{"formula": "LuWO2(OH)2", "sg": "P21", "xc": "ML-HSE06, on the structure from r2SCAN+U", "high-frequency dielectric constant ε_∞": 4.23}
{"formula": "trigonal Hf₂VBaAl₂", "sg": "P3m1, no. 156", "xc": "ML-r²SCAN", "compression modulus [GPa]": 63}
{"formula": "hexagonal GaN", "sg": "P6₃mc, no. 186", "case": "point defect N(Ga), under the most favorable growth conditions for the defect", "xc": "ML-r2SCAN with HSE06 band edges", "remark": "further charges may be stable", "defect formation energy at mid-gap [eV]": 8.42}
{"formula": "In₀.₄₃₇₅Al₀.₅₆₂₅As/ZnS₀.₆₂₅Te₀.₃₇₅ heterostructure (substrate: GaAs(001))", "xc": "ML-HSE06 + spin-orbit coupling", "remark": "this method failed a lab check", "CBO (ZnS₀.₆₂₅Te₀.₃₇₅ − In₀.₄₃₇₅Al₀.₅₆₂₅As) [eV]": 0.05}
{"formula": "monoclinic C₁₆H₁₀F₂O₃", "sg": "C2/m, no. 12", "xc": "ML-r2SCAN+rVV10", "CBM effective mass [m0]": 6.1}
{"formula": "cubic Ag₃NbO₄", "sg": "P4̄3m, no. 215", "case": "point defect Nbᵢ, under the most favorable growth conditions for the defect", "xc": "ML-r2SCAN+rVV10 with HSE06 band edges", "remark": "further charges may be stable", "defect formation energy at mid-gap [eV]": 6.24}
{"formula": "amorphous Al₂₀.₉Y₁₅.₈Si₂.₈O₆₀.₆", "xc": "ML-r2SCAN+rVV10", "remark": "a learned potential made the glass", "material density [g cm⁻³]": 4.00}
{"formula": "bilayer VRhS4", "xc": "ML-r2SCAN+rVV10", "remark": "this method failed a lab check", "work of separation [J m-2]": 0.372}